Machine-learning estimates (not simulated directly)

Task: estimate the ML-r²SCAN, quasi-harmonic to first order result for BiCuNiSe3 (space group P212121).
Answer: mean linear thermal expansion at 300 K by r2SCAN 12.2 10⁻⁶/K

Q: What does ML-r²SCAN, quasi-harmonic to first order give for cubic Sn3GaAlLa2 (space group Fm-3m)?
A: The mean linear thermal expansion at 300 K by r2SCAN is 15.9 10⁻⁶/K.